## TaV<sub>2</sub>Zr<sub>8</sub> (space group C2/m, monoclinic)
ML-r²SCAN results
resistivity times mean free path: 21.8 ×10⁻¹⁶ Ω m²

## Ni<sub>3</sub>CuP<sub>8</sub> (space group R-3, rhombohedral)
ML-r²SCAN results
formation energy with spin-orbit coupling: -0.32 eV/atom

## NaCaGaN<sub>2</sub> (space group P2<sub>1</sub>/c, monoclinic)
ML-r²SCAN shifted to the HSE06 gap results
efficiency of an ideal solar cell 0.5 μm thick by direct absorption: 9.3 %

## Cu<sub>3</sub>GaO<sub>6</sub> (space group Ibca, orthorhombic), at a temperature of 300 K
ML-r²SCAN+U results
median lifetime (heat carriers): 18.2 ps